These calculated values have been blurred a little, so none is exact

- monoclinic HfO2, single Mg atom replacing Hf as a nearest neighbour of the Ta-on-Hf substitution: approximate HSE06 binding energy, neutral complex from neutral partners 3.26 eV